Estimated by a model fitted to DFT

compound	functional	remark	work per unit area to separate the interface into two free surfaces [J/m^2]
I-42m Cu2WS4(001) on Fm-3m YN(100)	surrogate r²SCAN+rVV10	-	0.51
Pnma TiSi(110) on Fd-3m Ca2Nb2O7(110)	surrogate r²SCAN+rVV10	this method failed a lab check: work of separation	1.08
rhombohedral NaBiO3(0001)/cubic CaS(100)	surrogate r²SCAN+rVV10	-	0.51
half-Heusler LiAlSi(110)/orthorhombic Pb2OClF(001)	surrogate r²SCAN+rVV10	-	1.15
CsCl-type ThTe(110)/rhombohedral TiNb3O6(10-11)	surrogate r²SCAN+rVV10	this method failed a lab check: work of separation	1.88
orthorhombic Fe3C(010)/413 MAX phase AlTi4N3(0001)	surrogate r²SCAN+rVV10	-	4.97
cubic LuPd(100)/rhombohedral GaBO3(10-11)	surrogate r²SCAN+rVV10	this method failed a lab check: work of separation	2.8
fcc Ag(110)/antiperovskite Ti3InN(110)	surrogate r²SCAN+rVV10	-	3.58